Surrogate-model predictions

Within ML-HSE06, interstitial Na next to interstitial vanadium (V, which isn't a vacancy) in α-quartz SiO2 [P3221] is found to have a binding energy (neutral pair from neutral constituents, energy cost of separating the pair) of 2.62 eV.

Within surrogate HSE06, Re on Zn's site next to Zr on Zn's site in wurtzite ZnO [P63mc] is found to have a binding energy (Re_{Zn}⁺³ + Zr_{Zn}⁺² ⇌ (Re_{Zn}–Zr_{Zn})⁺⁵, energy cost of separating the pair) of -2.26 eV.

The vacancy–Li complex (V_{Si}–Liᵢ) in 4H-carborundum was studied in ML-estimated HSE06, where its binding energy (V_{Si}⁻⁴ + Liᵢ⁺¹ ⇌ (V_{Si}–Liᵢ)⁻³, energy cost of separating the pair) equals 4.67 eV.

The S–Ni complex (S_{Si}–Niᵢ) in elemental silicon-I was studied in ML-estimated HSE06, where its binding energy (S_{Si}⁰ + Niᵢ⁰ ⇌ (S_{Si}–Niᵢ)⁰, energy cost of separating the pair) equals 0.43 eV.